Machine-learning estimates, not calculations

estimated r²SCAN+rVV10 run on hexagonal CdS(0001)A/trigonal CaCd2P2(0001) finished: work of separation = 0.7 J/m²
estimated r²SCAN+rVV10 run on hexagonal LaZn5(10-10)/rhombohedral InSe(0001) (remark: this method failed a lab check: work of separation) finished: work of separation = 1 J/m²